Estimates for ideal, clean interfaces

compound; functional; remark; result
film of orthorhombic Zr3AlN(001) on orthorhombic CdP2(110); ML-predicted r2SCAN+rVV10; this method failed a lab check: work of separation; separation work 2.12 J/m^2
Fm-3m TiC(100) on F-43m ScAuSn(100); ML-predicted r2SCAN+rVV10; this method failed a lab check: work of separation; separation work 1.43 J/m^2
Fm-3m CoSi2(110) on P63/mmc MoS2(0001); ML-predicted r2SCAN+rVV10; this method failed a lab check: work of separation; separation work 0.52 J/m^2
film of cubic NbRh3(100) on orthorhombic YScO3(100); ML-predicted r2SCAN+rVV10; this method failed a lab check: work of separation; separation work 2.1 J/m^2
film of hexagonal NbN(10-10) on tetragonal MgGeP2(101); ML-predicted r2SCAN+rVV10; this method failed a lab check: work of separation; separation work 1.18 J/m^2
film of cubic LaPd3(100) on rhombohedral CuCrO2(1-102); ML-predicted r2SCAN+rVV10; this method failed a lab check: work of separation; separation work 1.83 J/m^2
film of tetragonal CuAl2(110) on cubic YSe(100); ML-predicted r2SCAN+rVV10; -; separation work 1.64 J/m^2
P6/mmm ZrB2(0001) on I4/mcm CuAl2(110); ML-predicted r2SCAN+rVV10; -; separation work 3.71 J/m^2
P63mc CdSe(11-20) on P-3m1 CaI2(0001); ML-predicted r2SCAN+rVV10; -; separation work 0.16 J/m^2
film of tetragonal NbAs(101) on orthorhombic Sr2PdO3(001); ML-predicted r2SCAN+rVV10; this method failed a lab check: work of separation; separation work 0.78 J/m^2
film of cubic ZrIr3(100) on cubic Au(111); ML-predicted r2SCAN+rVV10; -; separation work 3.68 J/m^2
RuAl(110) in contact with B-terminated Ta2B(001); ML-predicted r2SCAN+rVV10; this method has passed no lab check, and failed one on pairs that react; ideal work of separation (W_sep) 4.66 J/m^2
film of hexagonal WB2(0001) on hexagonal TaGe2(0001); ML-predicted r2SCAN+rVV10; -; separation work 5.23 J/m^2
film of rhombohedral Bi(01-15) on cubic TiC(100); ML-predicted r2SCAN+rVV10; -; separation work 0.9 J/m^2
film of tetragonal BaWO4(112) on orthorhombic Sb2S3(101); ML-predicted r2SCAN+rVV10; -; separation work 0.43 J/m^2
film of tetragonal TiAl(110) on cubic SrMnO3(110); ML-predicted r2SCAN+rVV10; this method failed a lab check: work of separation; separation work 3 J/m^2
P6222 NbSi2(10-11) on P-1 CaGe2O5(010); ML-predicted r2SCAN+rVV10; this method failed a lab check: work of separation; separation work 0.98 J/m^2
Pm-3m Ba3SnO(100) on Fd-3m HfMo2(100); ML-predicted r2SCAN+rVV10; -; separation work 2.58 J/m^2
film of hexagonal YSi2(11-20) on tetragonal Pa(101); ML-predicted r2SCAN+rVV10; -; separation work 2.69 J/m^2
film of cubic PbSe(110) on rhombohedral RbNdSe2(10-14); ML-predicted r2SCAN+rVV10; -; separation work 0.49 J/m^2
Pm-3m Cu3Au(111) on Pm-3m TiTc(111); ML-predicted r2SCAN+rVV10; -; separation work 3.6 J/m^2
film of rhombohedral B6O(01-12) on tetragonal CuBS2(101); ML-predicted r2SCAN+rVV10; -; separation work 2.27 J/m^2
Pm-3m Ni3Si(110) on Pm-3m ScPt3(111); ML-predicted r2SCAN+rVV10; -; separation work 4.11 J/m^2
film of cubic Pb(100) on cubic SrPd2(100); ML-predicted r2SCAN+rVV10; -; separation work 1.74 J/m^2
Pm-3m VIr3(110) on Pnma PtSi(100); ML-predicted r2SCAN+rVV10; -; separation work 4.57 J/m^2
film of cubic TiRe(111) on cubic Na(111); ML-predicted r2SCAN+rVV10; -; separation work 1.61 J/m^2
film of cubic LaCd(110) on cubic GaAs(110); ML-predicted r2SCAN+rVV10; this method failed a lab check: work of separation; separation work 1.9 J/m^2
Fm-3m Pt(100) on Fd-3m Si(100); ML-predicted r2SCAN+rVV10; this method failed a lab check: work of separation; separation work 5.67 J/m^2
Ag(111) on ZrO2(110) (polar orthorhombic hafnia structure); ML-predicted r2SCAN+rVV10; this method failed a lab check: a work of adhesion's change between two substrates; ideal work of separation (W_sep) 0.92 J/m^2
film of tetragonal NbP(103) on cubic PmPo(100); ML-predicted r2SCAN+rVV10; -; separation work 1.49 J/m^2
film of orthorhombic FeSe2(101) on orthorhombic KNbO3(100); ML-predicted r2SCAN+rVV10; -; separation work 0.3 J/m^2
film of cubic TiIr3(100) on tetragonal AuBr(001); ML-predicted r2SCAN+rVV10; this method failed a lab check: work of separation; separation work 1.11 J/m^2